Neither calculated nor measured, every value below is a machine-learned model's estimate of what the named method would find. Some random noise has been added.

The surrogate HSE06 data give the pair binding energy (neutral defects, positive if bound) for the (Ta(i)–In(Ce)) defect complex in ceria (CeO2) as 2.00 eV.
For the interstitial binding energy (relative to the existing neutral cluster and a distant neutral interstitial, positive if bound) for the defect in diamond-cubic Ge (Fd-3m) made by adding one Co atom in an interstitial position to the dopant-decorated vacancy S2V, the surrogate HSE06 value is about 2.8 eV.
We report the surrogate r²SCAN segregation energy (final minus initial energy as the dopant leaves the semiconductor interior for the best interface site) for the YSe/Si(001) interface with N on a host lattice site (remark: an idealized interface) as -1.69 eV.
Surrogate r2SCAN+rVV10 impurity-modified work of separation for the CuAu(101)/B-terminated aluminium diboride-structured NbB2(0001) stack with 5.0 H atoms per square nanometre between the layers (remark: this method has passed no lab check, and failed one on pairs that react): about 1.4 J/m².
We report the surrogate HSE06 binding energy of the complex (positive means attraction) for neutral pair from neutral constituents for a defect pair of a substitutional F impurity at the Ge site and a substitutional Re impurity at the Ge site in zinc-blende SiGe (an ordered alloy) as 1.6 eV.
The predicted trap binding energy (last interstitial only, all species neutral, positive if trapped) for a single Li interstitial attached to a vacancy with four Be on neighbouring lattice sites in diamond-cubic Ge (Fd-3m), using surrogate HSE06, is 1.4 eV.
Here the segregation energy (negative when the best interface site is more stable than a site inside the semiconductor) for substitutional S placed at the Sb-on-Si(001) interface (remark: an idealized interface) is given by surrogate r²SCAN as -1.8 eV.
Using surrogate HSE06, we find that the E_b (neutral defects, energy cost of separating the pair) for the v_In–Sr_In complex in ZB indium phosphide is about 1.41 eV.
For the interface segregation energy (lowest-energy interface site minus semiconductor bulk site) of one Te atom in place of a host Ge atom located at the Ge(111)/Mo3Ge boundary (remark: an idealized interface), surrogate r²SCAN yields -2.8 eV.
Surrogate r²SCAN | the Ta(110)-on-Ti-terminated Mn5Si3-structured Ti5Si3(0001) interface carrying an amount of H equivalent to 0.39 ML (remark: not checked against measurements) | relaxed work of separation (impurity left on the energetically preferred surface) | 2.7 J/m²
Surrogate HSE06 predicts the complex binding energy (positive if bound) for neutral defects for an O vacancy defect next to Mo at the In position in bixbyite indium sesquioxide (Ia-3) to be about -0.7 eV.
Surrogate r2SCAN+rVV10 | the K(110)/calcium hexaboride-structured YB6(111) interface with Cl at 1.75 monolayer coverage (remark: this method has passed no lab check, and failed one on pairs that react) | work of separation | 1.1 J/m²
[surrogate HSE06] The pairing energy for neutral pair from neutral constituents (positive if bound) for Ru on Ge's site next to Ti on Ge's site in diamond-cubic Ge (Fd-3m) is 1.3 eV.
